Properties predicted by machine learning for known or invented materials (not simulated directly):

ML-DFT-r2SCAN predicts that the AlGaSb2 (001)/Ru2P interface has an interface energy of 0.66 J/m². ML-DFT-r2SCAN gives the Ge (111)/La2Ni3 interface an interface energy of -1.58 J/m². ML-DFT-r2SCAN gives the Ge (001)/ScRh3 interface an interface energy of -0.32 J/m². ML-DFT-r2SCAN gives the H-terminated diamond (111)/YNi interface an interface energy of 0.00 J/m². ML-DFT-r2SCAN gives the InGaAs2 (001)/Sm interface an interface energy of -3.65 J/m². ML-DFT-r2SCAN gives the AlGaAs2 (110)/HfNi2Ga interface an interface energy of 0.75 J/m². ML-DFT-r2SCAN gives the AlGaN2 (0001)/HfGa3 interface an interface energy of 0.84 J/m². ML-DFT-r2SCAN gives ZrB2 on diamond(001) an interface energy of 4.56 J/m². ML-DFT-r2SCAN gives the α-Ga2O3 (0001)/PdSn4 interface an interface energy of 1.07 J/m². ML-DFT-r2SCAN predicts that the AlSb (001)/Ni5Ga3 interface has an interface energy of 0.80 J/m². ML-DFT-r2SCAN gives VSi2 on GaSb(001) an interface energy of 1.70 J/m². ML-DFT-r2SCAN gives the BAs (001)/Hf3Si2 interface an interface energy of 0.96 J/m². ML-DFT-r2SCAN predicts that the BeTe (001)/ZrPd3 interface has an interface energy of 1.10 J/m². ML-DFT-r2SCAN gives the InGaP2 (110)/Ti3SiC2 interface an interface energy of -0.89 J/m². ML-DFT-r2SCAN predicts that the 6H-SiC (0001)/Ir2P interface has an interface energy of 0.99 J/m². ML-DFT-r2SCAN gives the CdZnTe2 (001)/NbNi3 interface an interface energy of 1.10 J/m². ML-DFT-r2SCAN gives BeCu on Si(110), with segregated N an interface energy of 0.62 J/m². ML-DFT-r2SCAN gives the β-Ga2O3 (100)/Rh interface an interface energy of 2.51 J/m². ML-DFT-r2SCAN predicts that the GaN (10-10)/RhAs interface has an interface energy of 1.64 J/m². ML-DFT-r2SCAN gives the Si (111)/ErZn12 interface, with Ag segregation an interface energy of 0.92 J/m². ML-DFT-r2SCAN predicts that Ni3Si on Ga2AsP(110) has an interface energy of 1.15 J/m². ML-DFT-r2SCAN predicts that the O-terminated diamond (111)/Al interface has an interface energy of -6.97 J/m². ML-DFT-r2SCAN gives the InGaP2 (001)/ScIn3 interface an interface energy of 0.16 J/m². ML-DFT-r2SCAN predicts that the InAlAs2 (001)/ErAs interface has an interface energy of 0.78 J/m². ML-DFT-r2SCAN gives the AlAs (001)/Ag3Sn interface an interface energy of 0.77 J/m². ML-DFT-r2SCAN gives Zr2Rh on O-terminated diamond(001) an interface energy of -5.97 J/m². ML-DFT-r2SCAN predicts that Ni4B3 on GaP(001) has an interface energy of 1.19 J/m². ML-DFT-r2SCAN gives the ZnS (001)/Re3B interface an interface energy of 2.05 J/m². ML-DFT-r2SCAN gives the diamond (111)/MoB interface an interface energy of 3.99 J/m². ML-DFT-r2SCAN predicts that the AlSb (001)/Ti2AlC interface has an interface energy of 0.80 J/m². ML-DFT-r2SCAN predicts that the AlN (0001)/NbGe2 interface has an interface energy of 2.40 J/m². ML-DFT-r2SCAN gives the ZnSe (001)/YSn3 interface an interface energy of -0.49 J/m².